| compound | symmetry | case | method | remark | result |
|---|---|---|---|---|---|
| AuNb₃N | Cmcm | (111) face | ML-RPBE | - | DFT-RPBE adsorption energy E_ads of O -2.2 eV |
| ScRbCl₄ | Pbcn | - | ML-r2SCAN and r2SCAN+rVV10 | - | εs 6.4 |
| YCe₃La₂N₆ | R3̄m | (101̄4) face | ML-r2SCAN+D4 | - | E_vac − EF 1.9 eV |
| Mg3ZnO4 | P-43m | N on O's site | ML-HSE06 hybrid DFT | further charges may be stable | charge-state transition level (+1/0) referenced to the VBM 0.9 eV |
| ScCsGeS₃ | P2₁/m | - | ML-r2SCAN+rVV10 | - | compression modulus 36 GPa |
| Mo contact on GaN(0001) | - | - | ML-r2SCAN meta-GGA | - | interfacial energy per unit area (γ_int) 1.6 J m-2 |
| rubidium perchlorate | P2₁/m | - | ML-r2SCAN meta-GGA | - | clamped-ion dielectric permittivity ε(∞) 2.2 |
| Al0.875Ga0.125As/GaAs0.9375P0.0625 on GaAs(001) | - | - | ML-HSE06+SOC | this method failed a lab check | conduction-band edge of the second layer above that of the first layer -0.1 eV |
| amorphous Ti42Nb25Al23La10 oxide | - | - | ML-r2SCAN+rVV10 | a learned potential made the glass | material density 4.3 g/cm^3 |
| Ta9Ge2BiAs6 | C2 | (100) surface | ML-RPBE | - | DFT-RPBE adsorption energy E_ads of O -1.2 eV |
| Sr10Y9Fe27O14 | P-1 | - | ML-r2SCAN+rVV10 | - | ΔEf -1.3 eV per atom |
| TaScO₃S | C2/m | - | ML-HSE06 hybrid DFT | - | clamped-ion dielectric permittivity ε(∞) 5.0 |
| ScPO4 | Cmcm | Ni on O's site | ML-r2SCAN with HSE06 band edges | further charges may be stable | charge-state transition level (+1/0) referenced to the VBM 3.2 eV |
| SrLiTeO₄·H₂O | Pbca | neutral Sr-site vacancy, μ_Sr at the Sr-rich limit | ML-r2SCAN meta-GGA | - | energy of formation 9.9 eV |
| CaPdSr | Pnma | (210) surface | ML-r2SCAN meta-GGA | - | E_vac − EF 2.8 eV |
| Fm3̄m LiBr(100) covered by P3̄m1 TiSe₂(0001) | - | - | ML-r2SCAN+rVV10 | this method failed a lab check | work of interfacial separation 0.2 J m-2 |
| Hf₀.₃₈W₀.₃₄Ta₀.₁Si₀.₁₈ amorphous alloy | - | - | ML-r2SCAN meta-GGA | a learned potential made the glass | formation energy per atom (E_form) -0.1 eV per atom |
| chromium(II) orthosilicate | Fddd | (111) face, from the bulk band edges | ML-HSE06 hybrid DFT | - | ionization potential 5.6 eV |
| Sr4Ti8Sn4Pt3Rh | P-42m | - | ML-r2SCAN meta-GGA | - | estimated Eg 0.0 eV |
| amorphous Ti0.9La0.1O1.42N0.35 on Ge | - | - | ML-r2SCAN with hybrid band edges | a learned potential made the glass; this method failed a lab check | conduction-band offset ΔEc (insulator minus the semiconductor) 1.0 eV |
| Ge | I4/mmm | dilute Sb solute | ML-r2SCAN meta-GGA | - | solution energy referenced to the solute's elemental chemical potential 0.6 eV |
| Ba₀.₅Pb₀.₅Hf₀.₅Ti₀.₅O₃–SrSnO₃ heterointerface (substrate: BiScO₃(001)) | - | - | an ML model of a dielectric-dependent hybrid+SOC | this method failed a lab check | conduction-band edge of the second layer above that of the first layer -0.5 eV |
| P2O5 | P212121 | (010) surface | ML-r2SCAN meta-GGA | - | ionization potential 9.9 eV |
| PtMn₃S₈ | R3̄m | - | ML-r2SCAN and r2SCAN+rVV10 | - | εs 17 |
| In₀.₁₈₇₅Al₀.₆₂₅Ga₀.₁₈₇₅As₀.₂₅Sb₀.₇₅–In₀.₉₃₇₅Al₀.₀₆₂₅As₀.₅P₀.₅ heterointerface (substrate: GaSb(001)) | - | - | ML-HSE06+SOC | this method failed a lab check | valence-band edge of the first layer above that of the second layer 0.4 eV |
| a-Si₀.₁₃Sb₀.₁₄Te₀.₇₃ | - | - | ML-r2SCAN with HSE06's shift | a learned potential made the glass; this method failed a lab check | estimated Tauc gap 0.8 eV |
| BaCa6TiAl4 | I4/mmm | - | ML-r2SCAN meta-GGA | - | G-modulus 20 GPa |
| Zr₂Ba₃Se₇ | I4/mmm | (101) face, from the bulk band edges | ML-HSE06 hybrid DFT | - | ionization potential 5.0 eV |
| WFeLaCaO₆ | P1 | - | ML-r2SCAN+U and HSE06 | - | εs 24 |
| C2/c Pd₅B₂(100)/Pmc2₁ AlGaN₂(100) [wurtzite (11-20)] stack | - | - | ML-r2SCAN+rVV10 with HSE06 band edges | this method failed a lab check | electron injection barrier 2.2 eV |
| Hf2Ga3 on Ge(111) | - | - | ML-r2SCAN with HSE06 band edges | this method failed a lab check | electron injection barrier 0.5 eV |
| GeTe₂O₆ | P2₁/c | Al atom occupying a Ge lattice site | ML-HSE06 hybrid DFT | further charges may be stable | charge-state transition level (0/−1) referenced to the VBM 0.8 eV |